{"formula": "NdSiN₂F", "sg": "Pnma", "xc": "ML-r2SCAN", "bulk modulus B [GPa]": 159}